These calculated values have been blurred a little, so none is exact.

In this work, the unrelaxed work of separation for the Lu–amorphous Al₂O₃ interface (remark: a learned potential made the glass) at the approximate r2SCAN level is 5.1 J/m².
With the approximate r2SCAN functional, the unrelaxed work of separation for the crystalline Cu₃Pd–amorphous Al₂O₃ interface, interfacial oxygen 7 nm⁻² (remark: a learned potential made the glass) works out to 2.14 J/m².
The approximate r2SCAN+rVV10 result for the unrelaxed work of separation of a Ti(112̄0) contact to single-layer HfSe₂ (remark: the sheet didn't stay whole) is about 2.75 J/m².
The approximate r2SCAN functional places the unrelaxed work of separation for the crystalline Nb₃Hf–amorphous Al₂O₃ interface, interfacial oxygen 2 nm⁻² (remark: a learned potential made the glass) at 2.54 J/m².
If you need the unrelaxed work of separation for a PdTe₂ contact to single-layer HfS₂, approximate r2SCAN+rVV10 gives 0.27 J/m².
Result for the crystalline Mo₃ScN₄–amorphous Al₂O₃ interface (remark: a learned potential made the glass), approximate r2SCAN level, unrelaxed work of separation: 0.93 J/m².
